At the ML-r2SCAN meta-GGA level, orthorhombic La2PtGe3 (space group Pmm2) shows an electrical resistivity at 300 K of 68 uOhm cm. At the ML-r2SCAN meta-GGA level, tetragonal Ti4CuCd (space group P4/mmm) shows an electrical resistivity at 300 K of 37 uOhm cm. At the ML-r2SCAN meta-GGA level, ZrTi7N8 (space group Fm-3m) shows an electrical resistivity at 300 K of 21 uOhm cm. According to ML-r2SCAN meta-GGA, ScV5C4 (space group C2/m) has an electrical resistivity at 300 K of 81 uOhm cm.